Estimates only: a machine-learned model predicted what each named method would give, and no value below is a calculation or measurement. Some random noise has been added.

At the ML-HSE06 level, the pair dissociation energy (energy needed to split the neutral pair into isolated neutral defects) for Ag at an interstitial site directly beside one O atom in place of a host Si atom in SiGe (F-43m) is about 1.66 eV.
As for one Zr atom in an interstitial position adjacent to an extra Ti atom between lattice sites in silicon, the defect binding energy (pair and separate parts all uncharged, positive means bound) with ML-HSE06 comes out at 1.2 eV.
Method: ML-HSE06; property: pair binding energy (neutral charge states, negative if unbound); structure: the Ag interstitial as a nearest neighbour of H on a host lattice site in Ge (Fd-3m); value: 2.50 eV.
Result for the first-neighbour pair formed by one Mn atom in place of a host Si atom and an extra Al atom between lattice sites in SiGe, ordered as zinc blende (the real alloy is random), ML-HSE06 level, binding energy (drop in energy from two distant neutral defects to one neutral pair): 2.6 eV.
In the ML-HSE06 description of the vacancy-dopant cluster Ga3V in Ge (Fd-3m), the total binding energy (energy released on assembling the neutral cluster from isolated neutral defects) is about 1.5 eV.
According to ML-HSE06, the defect-pair binding energy for a complex of one Ga atom in place of a host Si atom and the F_i defect at nearest-neighbour separation in SiGe, ordered as zinc blende (the real alloy is random) (remark: all defects neutral) equals 1.0 eV.
At the ML-HSE06 level, the pair binding energy (energy of the isolated neutral defects minus that of the neutral pair) for Ca at a site normally held by Ge immediately neighbouring Mg substituting for Ge in Ge (Fd-3m) is 2.4 eV.
The entry for a vacancy with two Be and two C on neighbouring lattice sites in Si (Fd-3m) (remark: all defects neutral) records the ML-HSE06 cumulative binding energy as 3.9 eV.
